Estimated by a model fitted to DFT

Crystal & Theory & Remark & Result \\
\hline
HfMo2 (100)/NiSb (10-10) & surrogate r2SCAN+rVV10 & - & ideal work of separation (W_sep) 3.78 J m⁻² \\
Ta2N (11-2-1)/RuB2 (001) & surrogate r2SCAN+rVV10 & - & ideal work of separation (W_sep) 4.71 J m⁻² \\
Be(0001) on Na2O(110) (antifluorite structure) & surrogate r2SCAN+rVV10 & this method failed a lab check: a work of adhesion's change between two substrates & separation work 1.44 J m⁻² \\
Nb3B2 (100)/Y2Si2O7 (110) & surrogate r2SCAN+rVV10 & this method failed a lab check: work of separation & ideal work of separation (W_sep) 1.77 J m⁻² \\